{"compound": "amorphous In1O1.29N0.14 on InP", "method": "ML-r²SCAN with hybrid band edges", "remark": "a learned potential made the glass; this method failed a lab check", "electron barrier [eV]": -0.8}
{"compound": "amorphous Sc0.7Zn0.3O1.41N0.16 on GaN", "method": "ML-r²SCAN with hybrid band edges", "remark": "a learned potential made the glass; this method failed a lab check", "electron barrier [eV]": 1.4}
{"compound": "amorphous Ga0.8Y0.2O1.5 on 4H-SiC", "method": "ML-r²SCAN with hybrid band edges", "remark": "a learned potential made the glass; this method failed a lab check", "electron barrier [eV]": -0.7}
{"compound": "a-P2Ba2O7/MoSe2 monolayer", "method": "ML-r²SCAN with hybrid band edges", "remark": "a learned potential made the glass; this method failed a lab check", "electron barrier [eV]": 3.3}
{"compound": "a-B2Zn2O5/WSe2 monolayer", "method": "ML-r²SCAN with hybrid band edges", "remark": "a learned potential made the glass; this method failed a lab check", "electron barrier [eV]": 1.0}
{"compound": "a-Lu0.6P0.4O1.9/GaN", "method": "ML-r²SCAN with hybrid band edges", "remark": "a learned potential made the glass; this method failed a lab check", "electron barrier [eV]": 3.1}
{"compound": "a-Y0.5Hf0.5Al0.91N0.39/GaN", "method": "ML-r²SCAN with hybrid band edges", "remark": "a learned potential made the glass; this method failed a lab check", "electron barrier [eV]": 0.7}
{"compound": "a-BO0.33P0.78/MoTe2 monolayer", "method": "ML-r²SCAN with hybrid band edges", "remark": "a learned potential made the glass; this method failed a lab check", "electron barrier [eV]": 0.8}